Surrogate-model predictions

{"formula": "GaN", "sg": "P63mc", "case": "interstitial Zr in the +4 charge state, wurtzite", "xc": "ML-estimated r2SCAN", "energy barrier for diffusion (excluding formation) [eV]": 1.71}
{"formula": "rock-salt TiN", "case": "Au_N + V_N complex", "xc": "estimated r2SCAN", "hopping barrier for long-range diffusion [eV]": 3.72}
{"formula": "SiC", "sg": "F-43m", "case": "interstitial As atoms with charge +3, 3C", "xc": "ML-estimated HSE06", "diffusion barrier [eV]": 3.52}
{"formula": "AlAs", "sg": "F-43m", "case": "Co interstitial [+2], zinc-blende", "xc": "ML-estimated r2SCAN", "energy barrier for diffusion (excluding formation) [eV]": 0.68}
{"formula": "Nb", "case": "Nb-site Au with an adjacent Nb vacancy, bcc", "xc": "surrogate r2SCAN", "energy barrier for diffusion (excluding formation) [eV]": 1.24}
{"formula": "C", "sg": "Fd-3m", "case": "diffusion of interstitial vanadium, diamond-cubic, doubly positive", "xc": "ML-predicted DFT (r2SCAN)", "migration barrier [eV]": 2.4}
{"formula": "Al2O3", "sg": "C2/m", "case": "O-site As with an adjacent O vacancy in charge state -1, θ-phase", "xc": "ML-r2SCAN", "migration barrier [eV]": 4.14}
{"formula": "YF3", "sg": "Pnma", "case": "interstitial Cr, q = +3, orthorhombic", "xc": "surrogate r2SCAN", "migration enthalpy [eV]": 1.91}
{"formula": "CaF2", "sg": "Fm-3m", "case": "In_i carrying total charge +1, fluorite-type", "xc": "surrogate r2SCAN", "long-range migration barrier [eV]": 1.17}
{"formula": "TaC", "sg": "Fm-3m", "case": "vacancy-mediated Cr diffusion, rock-salt, on Ta's site, paired with a vacancy of Ta", "xc": "ML-r2SCAN", "energy barrier for diffusion (excluding formation) [eV]": 4.87}
{"formula": "zinc-blende ZnTe", "case": "Sb_int, q = +3", "xc": "surrogate r2SCAN", "kinetic barrier to long-range diffusion [eV]": 1.09}
{"formula": "Ta", "sg": "Im-3m", "case": "vacancy-mediated Se diffusion, bcc, on Ta's site, paired with a vacancy of Ta", "xc": "ML-r2SCAN", "diffusion barrier [eV]": 1.25}
{"formula": "Cu2O", "sg": "Pn-3m", "case": "Au in interstitial configuration with charge +1, cuprite", "xc": "ML-r2SCAN", "long-range migration barrier [eV]": 0.52}
{"formula": "hafnon, HfSiO4", "case": "Fe atom at an interstitial site in the +4 charge state", "xc": "estimated HSE06", "diffusion barrier [eV]": 0.96}
{"formula": "LaAlO3", "case": "+1 state of Sb on interstitial sites, rhombohedral", "xc": "ML-estimated r2SCAN", "diffusion barrier [eV]": 1.17}
{"formula": "BeO", "sg": "P63mc", "case": "diffusing Sb interstitials with charge +3, wurtzite", "xc": "ML-HSE06", "long-range migration barrier [eV]": 2.48}